Output of a DFT surrogate for possibly hypothetical materials (not simulated directly)

Within ML-r2SCAN+rVV10, Be4HgBiTe2IBr2 in I4/mmm is found to have a hole eff. mass of 0.46 mₑ.

Within ML-DFT-r2SCAN, monoclinic CaAlGaO4 in C2/m (at 300 K) is found to have an isotopically pure lattice thermal conductivity of 9.4 W/m·K.